{"formula": "Fddd TiSi2(001) on P63/mmc Rb3Sb(10-11)", "xc": "ML-r2SCAN+rVV10 with HSE06 band edges", "remark": "this method failed a lab check", "Schottky barrier to the conduction band [eV]": -0.3}
{"formula": "Pmn21 Cu3PSe4(110) with a Fm-3m Ag(111) overlayer", "xc": "ML-r2SCAN+rVV10 with HSE06 band edges", "remark": "this method failed a lab check", "Schottky barrier to the conduction band [eV]": 0.4}
{"formula": "Pmc21 AlInN2(010) [wurtzite (10-10)] with a Pnma ZrGe(110) overlayer", "xc": "ML-r2SCAN+rVV10 with HSE06 band edges", "remark": "this method failed a lab check", "Schottky barrier to the conduction band [eV]": 0.5}
{"formula": "P-3m1 BaMg2P2(10-11) with a P63/mmc NiSb(10-11) overlayer", "xc": "ML-r2SCAN+rVV10 with HSE06 band edges", "remark": "this method failed a lab check", "Schottky barrier to the conduction band [eV]": 0.6}